Surrogate-model predictions

Formula	Method	Remark	Work of separation [J/m²]
Fd-3m SrPd2(100) on I4/mmm Sr4P2O(001)	estimated r2SCAN+rVV10	this method failed a lab check: work of separation	1.53